an ML model of the study of a defect (r²SCAN, against HSE06's band edges) gives a Ni interstitial in In4GeS4 (space group Pa-3) (remark: further charges may be stable) a formation energy of the defect with the Fermi level at mid-gap, under growth conditions that favour it of 1.10 eV.
ML-r2SCAN meta-GGA predicts that Co2NiGe(110) surface (space group Fm-3m) has a r2SCAN-calculated oxygen adsorption energy ΔE_O of -0.24 eV.
ML-DFT (PBEsol) predicts that Ir3As8 (space group Ibam) has an estimated E_gap of 0.00 eV.
ML-r2SCAN meta-GGA gives CsLi2PS4 (space group I-42m) a valence-band hole effective mass of 1.88 m₀.
ML-r²SCAN+rVV10 predicts that amorphous Al71Hf17Si12 oxynitride with 46% N (remark: a learned potential made the glass) has a mass density of 4.57 g/cc.
ML-r²SCAN+U gives Zn3Mo2O8(TeO3) (space group P4/mmm) a ΔH_f of -1.72 eV/atom.
ML-r2SCAN meta-GGA predicts that a film of PdW on a-ZrO2, with 2 interfacial O atoms per nm² (remark: a learned potential made the glass) has a work per unit area to separate the interface without relaxation of 2.66 J/m^2.
ML-HSE06 hybrid DFT predicts that RbRhZr2S6 (space group P-31m) has an estimated E_gap of 2.14 eV.
ML-DD-RSH-CAM predicts that a Sb substitutional on Hf in HfGeS4 (space group C2/m) (remark: further charges may be stable) has a trap level E_t − E_v (+1/0) of 1.26 eV.
ML-r2SCAN meta-GGA gives Sr3Ca9As3NF12 (space group P3) (remark: without LO-TO splitting) a highest Γ-point phonon frequency of 439 cm^-1.
ML-r²SCAN+rVV10 gives CsAlGaSeS2 (space group P-3m1) a ΔH_f of -1.18 eV/atom.
ML-r²SCAN with HSE06 band edges gives V3Ir on InGaP2(110) (remark: this method failed a lab check) a Schottky barrier to the conduction band of 0.80 eV.
ML-r²SCAN+rVV10 predicts that Y2Te3(111) [Fddd] covered by Cs(110) [Im-3m] (remark: this method failed a lab check) has a work of interfacial separation of 0.72 J/m^2.
an ML model of the study of a defect (r²SCAN, against HSE06's band edges) predicts that a Nb substitutional on Mo in Ba3MoO6 (space group R-3) (remark: further charges may be stable) has a formation energy of the defect with the Fermi level at mid-gap, under growth conditions that favour it of 0.72 eV.
ML-r2SCAN meta-GGA gives Sc(TeO3)Br (space group P1) a K_0 of 32.0 GPa.
ML-r2SCAN meta-GGA predicts that the (10-2) surface of As3N5 (space group P21/c) has an E_vac − E_VBM of 5.83 eV.
an ML model of a dielectric-dependent hybrid + spin-orbit coupling predicts that a β-Ga1.25Al0.75O3/β-AlGa0.5In0.5O3 heterostructure on a (010) β-Al0.5Ga1.5O3 substrate (remark: this method failed a lab check) has a valence band offset of the first layer with respect to the second layer of 0.03 eV.
ML-r²SCAN+rVV10 gives amorphous Al34B25Y21Si20 oxide (remark: a learned potential made the glass) an elastic modulus of 90 GPa.
ML-r2SCAN meta-GGA predicts that NaVMoO6(-111) surface (space group P1) has a γ_surf of 0.45 J/m^2.
ML-HSE06 hybrid DFT gives K5La4Si4O16F (space group I-4) an optical permittivity ε_opt of 2.98.
ML-r²SCAN with HSE06's shift gives AlSiOxNy glass (Al:Si = 51:49, O:N = 32:68) (remark: a learned potential made the glass; this method failed a lab check) an estimated Tauc optical gap of 4.68 eV.
ML-r²SCAN+rVV10 predicts that 1L arsenene in contact with Ru(0001) has an energy per unit area to separate the interface into unrelaxed slabs of 2.04 J/m^2.
ML-HSE06 + spin-orbit coupling gives an Al0.3125In0.6875P/Ga0.3125In0.6875P heterostructure on a (001) GaAs substrate (remark: this method failed a lab check) a conduction band offset of the second layer with respect to the first layer of -0.31 eV.
ML-r2SCAN meta-GGA predicts that the (011) surface of Li2ZnO2 (space group Immm) has a r2SCAN-calculated oxygen adsorption energy ΔE_O of 2.69 eV.
ML-r²SCAN with HSE06's shift predicts that Hf0.67Lu0.22Al0.11O1.835 glass (remark: a learned potential made the glass; this method failed a lab check) has an estimated Tauc optical gap of 5.54 eV.
ML-r2SCAN meta-GGA predicts that TiRu on Cd2SeTe(001) has an interfacial energy per unit area (γ_int) of 0.85 J/m^2.
ML-r2SCAN meta-GGA gives a neutral vacancy on the Cu sublattice in K3Cu3Sb2 (space group R-3m) (Cu-rich) a formation energy of 0.64 eV.
ML-r2SCAN meta-GGA gives ScNb2Al3 (space group Cmmm) a shear modulus G of 64 GPa.
ML-r²SCAN+rVV10 predicts that P-62m TaN(11-20) on I-42d AgInS2(101) (remark: this method failed a lab check) has a work of interfacial separation of 0.68 J/m^2.
ML-HSE06 + spin-orbit coupling predicts that an Al0.8125In0.1875As/In0.0625Al0.9375As0.75P0.25 heterostructure on a (001) GaAs substrate (remark: this method failed a lab check) has a conduction band offset of the second layer with respect to the first layer of -0.12 eV.
ML-HSE06, on the structure from r²SCAN+U predicts that Mn2PCr3O8 (space group R-3m) has an optical permittivity ε_opt of 4.11.
ML-r²SCAN+U gives AlCrGa2As2H6O12 (space group Pm) a CBM effective mass of 4.2 m₀.